Estimated by a model fitted to DFT

P42/mnm IrO2(110) on P21/m NbSe3(001)
functional: ML-predicted r2SCAN+rVV10
work of separation W_sep: 1.11 J m⁻²

TiSb2(110) deposited on NbPd3(112)
functional: ML-predicted r2SCAN+rVV10
work of separation W_sep: 2.89 J m⁻²

P63/mmc Sr(10-11) on P-6m2 MoC(10-10)
functional: ML-predicted r2SCAN+rVV10
work of separation W_sep: 2.59 J m⁻²

ScRh3(100) deposited on SrP(10-10)
functional: ML-predicted r2SCAN+rVV10
remark: this method failed a lab check: work of separation
work of separation W_sep: 3.06 J m⁻²

NiB(111) deposited on Li2Te(111)
functional: ML-predicted r2SCAN+rVV10
remark: this method failed a lab check: work of separation
work of separation W_sep: 0.65 J m⁻²

Ta(110)/Si3N4(10−10) (α-silicon nitride type) interface
functional: ML-predicted r2SCAN+rVV10
remark: this method failed its lab check
work of separation W_sep: 3.42 J m⁻²

I4/mmm OsAl2(101) on Pa-3 RuTe2(110)
functional: ML-predicted r2SCAN+rVV10
work of separation W_sep: 2.33 J m⁻²

HfB2(10-11) deposited on bcc W(100)
functional: ML-predicted r2SCAN+rVV10
work of separation W_sep: 4.9 J m⁻²

Hf(0001) deposited on Nb3Si2(110)
functional: ML-predicted r2SCAN+rVV10
work of separation W_sep: 4.23 J m⁻²

Pmn21 Cu2MgSiSe4(010) on P-3m1 CaCd2P2(10-11)
functional: ML-predicted r2SCAN+rVV10
work of separation W_sep: 0.58 J m⁻²

TaB2(0001) deposited on PtTe(0001)
functional: ML-predicted r2SCAN+rVV10
work of separation W_sep: 2.31 J m⁻²

Ta2Te3(20-1) deposited on PdHg(101)
functional: ML-predicted r2SCAN+rVV10
work of separation W_sep: 0.79 J m⁻²

Fd-3m LaPt2(111) on P-62m Pd2Si(0001)
functional: ML-predicted r2SCAN+rVV10
work of separation W_sep: 3.09 J m⁻²

Co2MnGa(110) deposited on Sr2Nb5O9(001)
functional: ML-predicted r2SCAN+rVV10
work of separation W_sep: 1.81 J m⁻²

Fm-3m BaSe(100) on R-3c AlF3(10-14)
functional: ML-predicted r2SCAN+rVV10
work of separation W_sep: 0.47 J m⁻²

PbZrO3(001) deposited on AlInAs2(001) [zincblende (100)]
functional: ML-predicted r2SCAN+rVV10
work of separation W_sep: 1.14 J m⁻²

Au(111) deposited on Tb2O2Te(101)
functional: ML-predicted r2SCAN+rVV10
remark: this method failed a lab check: work of separation
work of separation W_sep: 1.11 J m⁻²

P-62m Pd2Si(10-10) on P63/mmc Mg(10-10)
functional: ML-predicted r2SCAN+rVV10
work of separation W_sep: 2.43 J m⁻²

hexagonal NbN(10-10) deposited on YAg(110)
functional: ML-predicted r2SCAN+rVV10
work of separation W_sep: 2.63 J m⁻²

WC(10-11) deposited on Mg2Si(111)
functional: ML-predicted r2SCAN+rVV10
remark: this method failed a lab check: work of separation
work of separation W_sep: 2.61 J m⁻²

IrO2(100) deposited on K2Pt(110)
functional: ML-predicted r2SCAN+rVV10
remark: this method failed a lab check: work of separation
work of separation W_sep: 1.53 J m⁻²

RbLuO2(0001) deposited on CsCl(110)
functional: ML-predicted r2SCAN+rVV10
work of separation W_sep: 0.23 J m⁻²

P213 PdGa(110) on Fm-3m Rh(110)
functional: ML-predicted r2SCAN+rVV10
work of separation W_sep: 4.79 J m⁻²

Lu(10-11) deposited on PdTe(10-11)
functional: ML-predicted r2SCAN+rVV10
work of separation W_sep: 3.44 J m⁻²